Machine-learning estimates, not calculations

baddeleyite-type hafnium dioxide, La_Hf–Crᵢ complex by estimated HSE06 hybrid DFT => association energy (positive means attraction) for La_Hf¹⁻ + Crᵢ²⁺ → (La_Hf–Crᵢ)¹⁺ 0.81 eV
3C-SiC [F-43m], N on C's site next to interstitial Mn by ML-estimated HSE06 hybrid DFT => association energy (positive means attraction) for EF = Ev + Eg/2 -0.34 eV